These calculated values have been blurred a little, so none is exact.

Approximate DFT-r2SCAN | Vac_{Ti}-mediated Pt_{Ti} diffusion in Ti (titanium) (P6₃/mmc, hcp) | solute-vacancy binding energy (positive if they attract) | about 0.11 eV
Q: What is the approximate DFT-r2SCAN solute-vacancy binding energy (positive if they attract) for Vac_{Ag}-mediated Nb_{Ag} diffusion in Ag (silver)? A: -0.01 eV.
For Ni migration by the vacancy mechanism in Au (Fm-3m, fcc, on Au's site, paired with a vacancy of Au) (remark: 2 of the search's elastic bands or relaxations gave no result, which could hide a lower path), the approximate DFT-r2SCAN solute-vacancy binding energy (positive if they attract) is 0.02 eV.
Next is Vac_{Nb}-mediated Ag_{Nb} diffusion in Nb (niobium), where approximate DFT-r2SCAN puts the solute-vacancy binding energy (positive if they attract) at about 0.2 eV.
Note on Vac_{Ni}-mediated Sn_{Ni} diffusion in Ni (nickel): solute-vacancy binding energy (positive if they attract) with approximate DFT-r2SCAN is 0.5 eV.
Approximate DFT-r2SCAN puts the solute-vacancy binding energy (positive if they attract) for Vac_{Rh}-mediated Nb_{Rh} diffusion in Rh (rhodium metal) at about 0.0 eV.
The short answer is that the approximate DFT-r2SCAN solute-vacancy binding energy (positive if they attract) for Si migration by the vacancy mechanism in Mo (Im-3m, bcc, on Mo's site, paired with a vacancy of Mo) is 0.2 eV.
For Vac_{Ag}-mediated Al_{Ag} diffusion in Ag (silver), the solute-vacancy binding energy (positive if they attract) at the approximate DFT-r2SCAN level of theory is 0.1 eV.
The approximate DFT-r2SCAN value of the solute-vacancy binding energy (positive if they attract) for Vac_{Ru}-mediated Ge_{Ru} diffusion in Ru (ruthenium) is 0.51 eV.
For Vac_{Ir}-mediated Ta_{Ir} diffusion in Ir (iridium), we find the approximate DFT-r2SCAN solute-vacancy binding energy (positive if they attract) to be -0.21 eV.
